Surrogate-model predictions

crystal  functional  remark  work of separation [J/m²]
Pna21 CdP2(010) on P41212 SiO2(001)  ML-estimated r2SCAN+rVV10  -  1.85
Er (0001)/TaN (10-11) (P-62m) interface  ML-estimated r2SCAN+rVV10  -  3.72
Ti (10-10)/Mo2B (001) interface  ML-estimated r2SCAN+rVV10  -  5.17
NiSi2 (111) covered by V (110)  ML-estimated r2SCAN+rVV10  this method has passed no lab check, and failed one on pairs that react  4.03